Machine-learning estimates, not calculations

At the ML-HSE06 level, a complex of a Be_Ge substitution and a missing germanium atom in germanium shows a binding energy for Be_Ge(-2) + v_Ge(-1) → Be_Ge–v_Ge(-3) of 0.01 eV. At the estimated HSE06 level, the H_i-N_i complex in zinc-blende ZnS (remark: shallow levels aren't counted) shows a transition level above valence band (+2/+1) of 0.08 eV. At the estimated HSE06 level, the nearest-neighbour pair of the Si monovacancy and C at a site normally held by Si in hafnon, HfSiO4 (remark: shallow levels aren't counted) shows a transition level above valence band (0/-1) of 2.3 eV. According to estimated HSE06, Zr on Zn's site next to a vacancy of O in InGaZnO4 (P2/m) (an ordered alloy) has a E_B (neutral) of -0.16 eV. At the estimated r2SCAN level, interstitial Ni atoms in the +1 charge state in ZrO2 (P42/nmc) (tetragonal) shows a migration energy of 1.81 eV. At the ML-predicted HSE06 level, substitutional Ca on the Ga sublattice paired with Mo at a Ga site in beta-Ga2O3 (C2/m) shows an energy lowering upon pairing, Ca_Ga(-1) + Mo_Ga(0) → Ca_Ga–Mo_Ga(-1) of 0.06 eV. According to ML-estimated HSE06, As on Si's site next to Mg on Si's site in 4H-SiC has a pair binding energy at total charge -1 of 0.9 eV. At the estimated HSE06 level, Ta on the Al site beside substitutional As on the Al sublattice in rhombohedral LaAlO3 (remark: shallow levels aren't counted) shows a +2/+1 level, VBM-referenced of 4.39 eV.